Estimated by a model fitted to DFT

[ML-DFT-HSE06] HfO2 in Pca21, Mn on Hf's site next to W on Hf's site: binding energy (positive if they attract) (Fermi level at the host's own trapped hole's level) = -0.65 eV